Approximate values from a learned model for known or invented materials

| formula | symmetry | method | unscreened plasma frequency [eV] |
|---|---|---|---|
| Sc5In21Bi14Pd10 | I4/mmm | ML-DFT-r2SCAN | 2.9 |
| BaCaAg3 | Cmcm | ML-DFT-r2SCAN | 3.7 |